A fitted model's guesses for materials that may not exist

3C-SiC(100) contacted by W was studied in ML-r2SCAN with HSE06 band edges (remark: this method failed a lab check), where its electron barrier height equals 0.53 eV.

Within ML-r²SCAN, a stack with a mixed oxide of boron (75%) and gadolinium (25%) between amorphous SiO2 and amorphous HfO2 (remark: a learned potential made the glass; this method failed a lab check; the HfO2 is largely crystalline) is found to have a change in threshold voltage of -0.263 V.

CuAu5Se3 (space group P1) was studied in ML-HSE, where its predicted band-gap energy equals 0.00 eV.

amorphous Si64Sb18Ge11Ta7 oxide was studied in ML-r²SCAN (remark: a learned potential made the glass), where its low-frequency dielectric constant equals 5.83.

a-Zn-W-La-O (cation ratio Zn:W:La = 64:29:7) was studied in ML-r²SCAN (remark: a learned potential made the glass), where its low-frequency dielectric constant equals 13.7.

Sc6Rh5Zr (space group Immm) was studied in ML-r²SCAN, where its predicted band-gap energy equals 0.00 eV.

La2Be6GeBi2O14 (space group P-42m) was studied in ML-HSE06, on the structure from r2SCAN, where its high-frequency relative permittivity equals 4.02.

Within ML-r2SCAN and r2SCAN+rVV10, HgCd7Te8 (space group F-43m) is found to have a static dielectric constant of 11.7.

Bi3Zr on amorphous SiO2 was studied in ML-r²SCAN (remark: a learned potential made the glass), where its rigid work of separation equals 0.05 J/m².

Within ML-r2SCAN+rVV10, C16H10AgClN2O4 (space group Pc) is found to have a mh* of 6.9 m₀.

InBSb2(131) surface (space group C2221) was studied in ML-RPBE, where its ΔE_N (RPBE) equals 0.32 eV.

N replacing S in CsDyS4 (space group P4/nbm) was studied in ML-HSE (remark: further charges may be stable; 4f levels left out), where its ε(0/1−) − Ev equals 0.66 eV.

Within ML-r2SCAN+rVV10, Co5Ir(101) surface (space group Cmmm) is found to have an electron work function of 4.71 eV.

the TaN(100)–single-layer PtS2 interface was studied in ML-r2SCAN+rVV10, where its unrelaxed W_sep equals 2.85 J/m².

c-BN(110) contacted by HfC was studied in ML-r²SCAN, where its interfacial energy equals 3.66 J/m².

The (110) surface of ZrNbO4F (space group Cc) (from the bulk band edges) was studied in ML-HSE, where its valence band maximum below the vacuum level equals 8.95 eV.